Surrogate-model predictions

| Compound | Symmetry | Case | Method | Remark | Result |
|---|---|---|---|---|---|
| monoclinic hafnium(IV) oxide | - | oxygen-lanthanum pair (O_i–La_Hf) | ML-predicted DFT-HSE06 | shallow levels aren't counted | (+1/0) donor level above the valence band 1.22 eV |
| bcc columbium | - | indium–vacancy pair moving on the niobium sublattice | ML-estimated DFT-r2SCAN | - | migration barrier 1.06 eV |
| θ-aluminum(III) oxide | C2/m | chromium-zinc pair (Cr_i–Zn_Al) | estimated DFT-HSE06 | - | binding energy of the complex (Zn_Al⁻¹ + Cr_i⁺² ⇌ (Zn_Al–Cr_i)⁺¹, positive = bound) 1.6 eV |
| orthorhombic disilicon dinitride oxide | - | W_i diffusion, 3+ charge state | surrogate DFT-r2SCAN | - | migration barrier 1.19 eV |
| hexagonal La2O3 | P-3m1 | Nb on La's site next to Si on La's site | surrogate DFT-HSE06 | - | binding energy of the complex (neutral pair from neutral constituents, positive = bound) 0.46 eV |
| h-BN | P63/mmc | Ag on B's site next to Ta on B's site | ML-estimated DFT-HSE06 | shallow levels aren't counted | (−1/−2) double acceptor level above the valence band 4.61 eV |
| α-quartz germanium(IV) oxide | P3_121 | chlorine-indium pair (Cl_i–In_Ge) | surrogate DFT-HSE06 | - | binding energy of the complex (In_Ge⁻¹ + Cl_i⁻¹ ⇌ (In_Ge–Cl_i)⁻², positive = bound) -0.04 eV |
| monoclinic zirconium(IV) oxide | P2_1/c | titanium-tin pair (Ti_Zr–Sn_Zr) | ML-DFT-HSE06 | - | binding energy of the complex (Sn_Zr⁰ + Ti_Zr⁰ ⇌ (Sn_Zr–Ti_Zr)⁰, positive = bound) 0.11 eV |
| diamond cubic elemental silicon | - | carbon-beryllium pair (C_i–Be_Si) | ML-DFT-HSE06 | shallow levels aren't counted | (0/−1) acceptor level above the valence band 0.6 eV |
| 2H-tungsten(IV) selenide | - | tin-silicon pair (Sn_W–Si_Se) | ML-estimated DFT-HSE06 | - | binding energy of the complex (Si_Se⁰ + Sn_W⁰ ⇌ (Si_Se–Sn_W)⁰, positive = bound) 0.49 eV |
| rhombohedral lanthanum aluminium oxide | R-3c | carbon-carbon pair (C_La–C_Al) | ML-predicted DFT-HSE06 | shallow levels aren't counted | (−2/−4) transition level above the valence band 4.42 eV |
| 3C-carborundum | - | rhenium–vacancy pair moving on the carbon sublattice, neutral charge state | surrogate DFT-r2SCAN | - | migration barrier 5.03 eV |
| wurtzite beryllium monoxide | - | Pt_i diffusion, neutral charge state | ML-DFT-r2SCAN | - | migration barrier 1.13 eV |
| zinc blende indium monophosphide | - | rhenium–vacancy pair moving on the indium sublattice, 1+ charge state | ML-predicted DFT-HSE06 | - | migration barrier 2.47 eV |
| anatase (titanium(IV) oxide) | - | scandium-magnesium pair (Sc_Ti–Mg_Ti) | ML-predicted DFT-HSE06 | - | binding energy of the complex (Mg_Ti⁻² + Sc_Ti⁻¹ ⇌ (Mg_Ti–Sc_Ti)⁻³, positive = bound) -0.24 eV |
| β-trisilicon tetranitride | - | tin-tin pair (Sn_Si–Sn_Si) | ML-predicted DFT-HSE06 | shallow levels aren't counted | (0/−2) transition level above the valence band 4.11 eV |
| carbon (C) | Fd-3m | phosphorus-niobium pair (P_C–Nb_C) | surrogate DFT-HSE06 | shallow levels aren't counted | (0/−1) acceptor level above the valence band 4.76 eV |
| YF3 | Pnma | As migration by the vacancy mechanism, orthorhombic, on F's site, paired with a vacancy of F, charge +1 | estimated DFT-HSE06 | - | migration barrier 1.28 eV |
| quartz (silicon(IV) oxide) | P3_221 | carbon-vacancy pair (C_i–Vac_Si) | ML-estimated DFT-HSE06 | - | binding energy of the complex (Vac_Si⁻⁴ + C_i⁰ ⇌ (Vac_Si–C_i)⁻⁴, positive = bound) 2.36 eV |
| wurtzite gallium mononitride | - | tantalum-germanium pair (Ta_Ga–Ge_Ga) | surrogate DFT-HSE06 | - | binding energy of the complex (Ge_Ga⁺¹ + Ta_Ga⁰ ⇌ (Ge_Ga–Ta_Ga)⁺¹, positive = bound) 0.08 eV |
| 2H-aluminium nitride | - | titanium-silicon pair (Ti_Al–Si_N) | surrogate DFT-HSE06 | - | binding energy of the complex (Si_N⁺² + Ti_Al⁺¹ ⇌ (Si_N–Ti_Al)⁺³, positive = bound) -0.34 eV |
| rutile tin(IV) oxide | - | Ti_i diffusion, 2+ charge state | ML-predicted DFT-r2SCAN | - | migration barrier 1.16 eV |
| β-gallium sesquioxide | - | Mn_i diffusion, 4+ charge state | ML-estimated DFT-HSE06 | - | migration barrier 1.19 eV |
| zinc blende aluminium arsenide | - | Co_i diffusion, 1+ charge state | surrogate DFT-r2SCAN | - | migration barrier 0.64 eV |
| ordered Hf0.5Zr0.5O2 | Pc | lanthanum-potassium pair (La_Hf–K_Zr), ordered alloy | ML-estimated DFT-HSE06 | - | binding energy of the complex (neutral pair from neutral constituents, positive = bound) 0.73 eV |
| zinc blende boron monoarsenide | - | I_i diffusion, 1+ charge state | ML-DFT-r2SCAN | - | migration barrier 1.87 eV |
| ordered crystalline indium gallium zinc oxide | - | interstitial vanadium diffusion, 2+ charge state | ML-DFT-r2SCAN | - | migration barrier 1.14 eV |
| 3C-gallium monophosphide | - | zirconium-iron pair (Zr_Ga–Fe_Ga) | ML-DFT-HSE06 | - | binding energy of the complex (neutral pair from neutral constituents, positive = bound) 1.52 eV |
| fluorite calcium difluoride | - | hydrogen-bromine pair (H_i–Br_F) | ML-estimated DFT-HSE06 | - | binding energy of the complex (Fermi energy at mid-gap, positive = bound) 0.96 eV |
| zinc-blende ZnS | F-43m | Te on S's site next to interstitial O | estimated DFT-HSE06 | - | binding energy of the complex (Fermi energy at the valence band edge, positive = bound) 0.48 eV |
| rhombohedral yttrium oxide fluoride | - | manganese–vacancy pair moving on the yttrium sublattice, 1+ charge state | ML-estimated DFT-HSE06 | - | migration barrier 3.32 eV |
| 2H-moly disulfide | P6_3/mmc | antimony-bromine pair (Sb_Mo–Br_S) | surrogate DFT-HSE06 | - | binding energy of the complex (Br_S⁺¹ + Sb_Mo⁻¹ ⇌ (Br_S–Sb_Mo)⁰, positive = bound) 0.5 eV |